Estimates, from a fitted model

For each compound: ML-estimated resistivity [μΩ cm]; ML-estimated Debye characteristic temperature [K]
Mo0.6Hf0.4: 24.9, 313
I4/mmm KSm₂S₂: 67, 238
PdBi₃: 72, 129
Ru₂.₉₅Zn₀.₀₅Ni: 15.2, 498
Ag2Bi2O9Os6Te12: 157, 204
HoNi₂B₂N: 43.2, 434
Zr₂Te₂P: 85, 230
P6₃/mmc SmLaCo₇: 92, 264
VNiGe: 206, 419
Fm3̄m Ti₀.₉W₀.₁C: 41.9, 844
Ti₅AlSb₃: 119, 356
In7Co3: 42.8, 283
BaCd₉Fe₂: 88, 194
Pt₃B: 24.1, 236
Eu2Cu6Fe5: 40.8, 286
Nd₂Pd₂Pb: 53, 189
BaLu2Ga9: 44.9, 262
Sr₃Pd₄Sn₁₃: 51, 198
Ho2SnCo2: 87, 262
Pd₃Se₄: 124, 211
NiIr₄: 12.6, 380
PdCuAl: 10.2, 332
Al₉ErFe₂: 67, 493
HfBi: 95, 199